Estimates, from a fitted model

# ML-estimated band gap [eV]; ML-estimated Debye temperature Θ_D [K]; ML-estimated heat of formation [eV per atom]; ML-estimated volume per atom V₀ [Å³]; ML-estimated highest Γ-point phonon frequency [cm^-1]
SiSbSe: 1.39, 195, -0.29, 27.2, 450
SnC: 1.62, 465, 0.49, 15.80, 640
CdGa2Se0.2S3.8 (No. 82): 3.34, 278, -0.89, 22.6, 360
SC4Br6: 2.65, 128, 0.12, 25.2, 1200
K2Hg3(SnTe4)2: 1.02, 120, -0.43, 34.8, 200
BaGe2H2O4: 3.84, 276, -1.69, 15.13, 2000
Pb0.4Ga0.006Ca0.294Sr0.3MoO4: 3.47, 313, -2.29, 14.23, 900
Nd2CdTeSe3: 1.63, 190, -1.62, 30.1, 200